None of the values below was calculated or measured; each is a machine-learned estimate of what the named method would yield. Some random noise has been added.

With the ML-HSE06 hybrid DFT functional, the binding energy of the complex (positive = bound) for neutral pair from neutral constituents for Ag on Si's site next to interstitial N in diamond cubic Si (Fd-3m) works out to about 1.2 eV.
Entry for Bi on Si's site next to Ca on Si's site in zinc-blende SiGe (F-43m, an ordered alloy): ML-HSE06 hybrid DFT binding energy Eb (> 0 is attractive) for neutral defects = about 1.0 eV.
With exchange and correlation described by ML-HSE06 hybrid DFT, the complex binding energy for neutral defects (energy cost of separating the pair) for the B interstitial adjacent to a substitutional Ga impurity in diamond cubic Si (Fd3̄m) is about 1.5 eV.
Estimated pair binding energy (neutral pair from neutral constituents, isolated defects minus complex) for the Pd_Ge-Al_i associate in α-Ge (ML-HSE06 hybrid DFT): 2.8 eV.
This section concerns the cobalt interstitial added to the vacancy-dopant cluster C2V in diamond cubic Si (remark: all defects neutral), whose stepwise interstitial binding energy in ML-HSE06 hybrid DFT is about 3.1 eV.
The ML-HSE06 hybrid DFT data give the pair binding energy (neutral pair from neutral constituents, > 0 is attractive) for interstitial Au next to interstitial Ti in diamond cubic Si (Fd-3m) as 0.9 eV.
The ML-HSE06 hybrid DFT incremental binding energy (separate cluster and interstitial minus the combined complex, all neutral) for a monovacancy with four Te substituted in its first shell in diamond-cubic Ge (Fd-3m) with a single sodium interstitial attached is 0.7 eV.
